All results below come from a machine-learned surrogate that estimates what the named method would give; none is a calculation or measurement. Some random noise has been added.

The estimated r2SCAN bulk-to-interface transfer energy (dopant energy at the best interface site minus that in the semiconductor) for one vanadium atom in an interstitial position where Yb meets Si(001) (remark: an idealized interface) is about -1.6 eV.
Estimated work of separation after relaxation for the In(101)/C-ended WC(0001) (tungsten carbide structure) interface with 3.0e14 atoms/cm² of Ti (remark: not checked against measurements) (estimated r2SCAN): 2.4 J/m².
This section concerns the first-neighbour pair formed by vanadium occupying one Te site and a single Na atom replacing Te in monolayer MoTe2, whose binding energy (neutral pair relative to its separate neutral parts, positive if bound) in estimated HSE06 is 0.85 eV.
Method: estimated r2SCAN; property: solute segregation energy (energy with the dopant at its preferred interface site less that with it in the semiconductor); structure: a single Mo interstitial at an interface site in the Al/SiGe(001) stack (remark: an idealized interface); value: -2.7 eV.
The estimated r2SCAN+rVV10 functional places the work of separation after relaxation for Sb(0001) on rutile-type TiO2(110) with 2/3 ML of O where the two meet (remark: this method failed a lab check: a work of adhesion's change between two substrates) at 0.90 J/m2.
Our estimated HSE06 estimate of the binding energy (neutral pair relative to its separate neutral parts, positive if bound) for the Mn_i defect as a nearest neighbour of the Bi_Al substitutional defect in wurtzite AlN is 0.9 eV.
The estimated HSE06 result for the pairing energy (isolated neutral defects minus neutral pair, positive if bound) of the nearest-neighbour pair of Ca occupying one Si site and a single Pt atom replacing Si in SiGe, ordered as zinc blende (the real alloy is random) is about 0.8 eV.
System: the Ca-on-Ga substitution with substitutional Si on the As site as its nearest neighbour in GaAs (F-43m); functional: estimated HSE06; binding energy (cost of moving the two defects far apart, all species neutral): 0.18 eV.
As for Zn at a site normally held by Si with the Ta-on-Si substitution as its nearest neighbour in silicon, the binding energy (separated minus paired, all defects neutral) with estimated HSE06 comes out at about 1.8 eV.
Note that the estimated HSE06 trapping energy (energy released when the neutral cluster binds one more neutral interstitial) for the Be2V cluster in germanium with a single F interstitial attached is 3.2 eV.
With the estimated HSE06 functional, the defect-defect binding energy for wurtzite AlN in which an empty N lattice site has captured interstitial W (remark: all defects neutral) works out to 3.7 eV.
This section concerns a complex of a vacancy left by a missing Ti atom and Ag on the Ti sublattice at nearest-neighbour separation in TiO2 (P42/mnm) (remark: all defects neutral), whose pair binding energy in estimated HSE06 is -0.18 eV.
The value we adopt for the estimated HSE06 defect-pair binding energy of the Pd_i defect as a nearest neighbour of S occupying one O site in MgO (remark: all defects neutral) is 0.93 eV.
